Throughout this document, values are a machine-learned model's estimates of what the named functional would produce, not calculations or measurements. Some random noise has been added.

Evaluating the complex binding energy (neutral pair from neutral constituents, positive if bound) for a C interstitial defect adjacent to Sr at the Si position (C_i–Sr_Si) in zinc-blende SiGe (an ordered alloy) with surrogate HSE06 gives 1.3 eV.
Question: For the W_i defect located at the Si(001)/Ta2B boundary (remark: an idealized interface), what is the bulk-to-interface transfer energy (dopant energy at the best interface site minus that in the semiconductor) in surrogate r2SCAN? Answer: about -2.4 eV.
Here the binding energy (positive if they attract) (between neutral defects) for the Mn_i–Mn_Ge pair in zincblende SiGe (long-range-ordered alloy) is given by surrogate HSE06 as 1.82 eV.
The surrogate r2SCAN value of the segregation energy (final minus initial energy as the dopant leaves the semiconductor interior for the best interface site) for an interstitial Na atom located at the Ge(111)/Au boundary (remark: an idealized interface) is -0.7 eV.
If you need the relaxed work of separation (impurity left on the energetically preferred surface) for the CuZn(110)/CoSi2(111) interface after the addition of 3.1 atoms/nm² of Cr (remark: not checked against measurements), surrogate r2SCAN gives 2.12 J/m2.
Note on Sc on Si's site next to interstitial Fe in Si2N2O (Cmc21): binding energy of the complex for neutral pair from neutral constituents (isolated defects minus complex) with surrogate HSE06 is 5.53 eV.
The surrogate r2SCAN segregation energy (energy change on moving the dopant from inside the semiconductor to its most stable interface site) for interstitial Mn at the Si(110) face beneath a layer of Sc3RuC4 (remark: an idealized interface) is about -2.07 eV.
With exchange and correlation described by surrogate HSE06, the association energy for neutral pair from neutral constituents (positive means attraction) for the F_Si–N_Si center in zinc-blende Si₀.₅Ge₀.₅ (ordered mixed crystal) is 1.2 eV.
The surrogate HSE06 result for the total binding energy of a cluster of two Se and two Sb substituted next to a vacancy in Si-I (remark: all defects neutral) is 8.8 eV.
For the complex formed by a substitutional Mg atom and an Ag interstitial defect in Si, surrogate HSE06 gives the pairing energy (isolated defects minus complex) for neutral defects as 2.1 eV.
The surrogate HSE06 number for the association energy (neutral defects, positive if bound) of the tin-vacancy pair (Sn(Sr)–V(Ti)) in tetragonal SrTiO3 is about 4.9 eV.
Using surrogate r2SCAN, we find that the impurity-modified work of separation for Co(0001) deposited over a sheet density of 7.9e14 O atoms per cm² on TiN(110) (remark: not checked against measurements) is 0.7 J/m2.
In this work, the solute segregation energy (energy with the dopant at its preferred interface site less that with it in the semiconductor) for the Hf interstitial at the buried interface of Ca (fcc)-covered Ge(001) (remark: an idealized interface) at the surrogate r2SCAN level is -1.5 eV.
The short answer is that the surrogate HSE06 Eb (neutral pair from neutral constituents, energy cost of separating the pair) for the tantalum-bromine pair (Taᵢ–Br_O) in ferroelectric orthorhombic HfO₂ is -0.4 eV.
According to surrogate r2SCAN+rVV10, the relaxed work of separation (cost per unit area of detaching the film, with the impurity on the more favourable face) for Hf(0001) on Pd2Si(11-21) with 2.8e14 atoms/cm² of Al where the two meet (remark: this method has passed no lab check, and failed one on pairs that react) equals 3.7 J/m2.
The relaxed separation work obtained with surrogate r2SCAN for an overlayer of Bi(0001) on Ti-terminated TiB2(0001) with N at 3.2 atoms per nm² at the buried interface (remark: not checked against measurements) is 1.2 J/m2.
